Approximate values from a learned model for possibly hypothetical materials.

When As2O5 (Cmmm) is calculated with ML-DFT (r2SCAN), the bulk modulus is 160 GPa.
We ran ML-hybrid DFT (HSE06) on the (10$\bar{1}$0) face of GaLaO$_3$ (P6$_3$/mmc, hexagonal) (from the bulk band edges) and found that its ionization potential is 6.32 eV.
We ran ML-DFT (r2SCAN) on amorphous Al49Y39As12 oxide (remark: a learned potential made the glass) and found that its estimated energy gap including band tails is 4.00 eV.
When the (001) surface of Na4Sc18Cr5B34 (Amm2) is calculated with ML-DFT (r2SCAN), the WF is 2.92 eV.
When the VN(100)–1L HfS$_2$ interface is calculated with ML-r2SCAN+rVV10 with HSE06 band edges (remark: this method failed a lab check), the φ$_{Bn}$ is 0.26 eV.
We ran ML-r2SCAN+rVV10 with HSE06 band edges on monolayer ZrNCl on Re(0001) (remark: this method failed a lab check) and found that its φ$_{Bn}$ is 0.08 eV.
When CrInCl$_2$F (P4/mmm, tetragonal) is calculated with ML-DFT (r2SCAN), the bulk modulus is 46.2 GPa.
We ran ML-hybrid DFT (HSE06) on Cu$_{10}$Ba$_3$Cs$_3$Te$_2$S$_{15}$ (Cmc2$_1$, orthorhombic) and found that its estimated energy band gap is 0.00 eV.
When the (0001) face of UBa$_4$As$_4$ (P$\bar{6}$, hexagonal) is calculated with ML-DFT (r2SCAN), the surface formation energy is 0.56 J/m².
When La$_x$Bi$_{1-x}$AlO$_3$ (x = 0.5)/NaSbO$_3$, coherently strained to (001)-oriented PrScO$_3$ is calculated with an ML model of a dielectric-dependent hybrid + spin-orbit coupling (remark: this method failed a lab check), the CBM of NaSbO$_3$ relative to La$_{0.5}$Bi$_{0.5}$AlO$_3$ is -1.99 eV.
We ran ML-DFT (r2SCAN) on Si3Ge3N8 (R-3) and found that its estimated energy band gap is 3.85 eV.
We ran ML-DFT (r2SCAN) on amorphous Mg$_{30.3}$Ga$_{18.6}$O$_{37.4}$N$_{13.8}$ (remark: a learned potential made the glass) and found that its estimated energy gap including band tails is 2.38 eV.
We ran ML-DFT (r2SCAN) on Rh and Ga on each other's sites in RhCuGa2 (P21) (charge: 0) and found that its formation energy of a pair of neighbouring anti-site defects is 1.94 eV.
We ran ML-hybrid DFT (HSE06) on a Nb dopant on a Bi site (NbBi) in GaBi$_3$O$_6$ (P2$_1$/c, monoclinic) (remark: further charges may be stable) and found that its (+/0) CTL above the VBM is 2.74 eV.
When cubic TbMg(100) deposited on monoclinic AlWO$_4$(20$\bar{1}$) is calculated with ML-r2SCAN+rVV10 (remark: this method failed a lab check), the work of separation is 2.81 J/m².
When UCa$_3$S$_6$ (R$\bar{3}$, rhombohedral) is calculated with ML-hybrid DFT (HSE06), the static dielectric constant is 10.8.
When amorphous Bi$_{21}$Zr$_{11}$Ti$_{4.8}$O$_{63.2}$ is calculated with ML-DFT (r2SCAN) (remark: a learned potential made the glass), the zero-frequency dielectric constant is 26.0.
We ran ML-hybrid DFT (HSE06) on Pb$_3$Na$_6$P$_4$S$_{16}$ (R3m, rhombohedral) and found that its electronic dielectric constant is 4.87.
When Ba2CaThS5 (Cmc21) is calculated with ML-r2SCAN+rVV10, the estimated energy band gap is 2.10 eV.
When the (0001) face of CeTlS$_2$ (R$\bar{3}$m, rhombohedral) is calculated with ML-r2SCAN+rVV10, the surface formation energy is 0.36 J/m².
We ran ML-r2SCAN+rVV10 on Sc$_4$Sb$_2$TeSe (P2/m, monoclinic) and found that its modulus of elasticity in shear is 44.9 GPa.
We ran ML-hybrid DFT (HSE06) on Au$_{30}$Pd$_8$Cu$_5$Y$_7$ (Cmcm, orthorhombic) and found that its estimated energy band gap is 0.00 eV.
When cubic PbSe(100) on a tetragonal HfO$_2$(001) substrate, lattice match 2 is calculated with ML-r2SCAN+rVV10 with HSE06 band edges, the VBM of PbSe relative to HfO$_2$ is 4.03 eV.
We ran ML-DFT (r2SCAN) on MnZn$_4$Se$_5$ (P3m1, trigonal) and found that its bulk modulus is 62 GPa.